Machine-learning estimates, not calculations

| Compound | Theory | Remark | W_sep [J/m^2] |
|---|---|---|---|
| Re(0001)/WSi-terminated W5Si3(110) interface | surrogate r2SCAN+rVV10 | this method has passed no lab check, and failed one on pairs that react | 5.04 |
| ScVO4(110) [I4_1/amd]/LaNbO4(010) [C2/c] | surrogate r2SCAN+rVV10 | - | 1.05 |
| Fm-3m Cu(111) on P4/nmm SnO(001) | surrogate r2SCAN+rVV10 | this method failed a lab check: work of separation | 1.35 |
| BaBiO3(10-1) [C2/m]/C(110) [Fd-3m] | surrogate r2SCAN+rVV10 | - | 2.26 |